This document contains no calculations or measurements, only machine-learned estimates of what each named method would give. Some random noise has been added.

Turning to an interstitial Ag atom neighboring a Zn substitutional on Si in zinc-blende SiGe (ordered alloy phase), the estimated HSE pairing energy (energy cost of separating the pair) for neutral pair from neutral constituents amounts to 1.90 eV.
For reference, the estimated HSE association energy (neutral defects, positive means attraction) for a carbon-on-germanium substitution complexed with a sulfur interstitial in zinc-blende Si0.5Ge0.5 (alloy in an ordered configuration) is 0.9 eV.
For reference, the estimated HSE binding energy (positive if they attract) (between neutral defects) for a pair made of a substitutional Ni impurity at the Ge site and a substitutional Sr impurity at the Ge site in zinc blende SiGe (ordered alloy phase) is 1.24 eV.
What does estimated HSE give for the E_b (positive if bound) for neutral pair from neutral constituents of a vacancy of Si next to Re on Ge's site in zinc-blende SiGe (F-43m, an ordered alloy)? 1.63 eV.
Estimated HSE binding energy of the complex (positive = bound) for neutral pair from neutral constituents for a defect pair of a substitutional Ni atom and the W interstitial in Ge: about 1.75 eV.
We report the estimated HSE total complex binding energy (summed formation energies of the neutral constituents minus that of the neutral cluster) for the SbP2V complex in diamond cubic Si (Fd-3m) as 5.2 eV.
Checked the estimated HSE binding energy of the added interstitial for an extra cobalt atom between lattice sites held at a vacant site bordered by four C in substitutional positions in elemental silicon-I (remark: all defects neutral) and got 1.7 eV.
In this work, the binding energy (positive if they attract) (between neutral defects) for the Mo(Ge)–Sr(Ge) pair in α-germanium at the estimated HSE level is about 2.0 eV.
Here the association energy (neutral defects, > 0 is attractive) for a Co–Au defect pair (Coᵢ–Auᵢ) in Ge is given by estimated HSE as 0.54 eV.
Based on estimated HSE, the association energy (neutral defects, positive means attraction) for Al on Ge's site next to Al on Ge's site in diamond-cubic Ge (Fd-3m) is estimated at 0.0 eV.
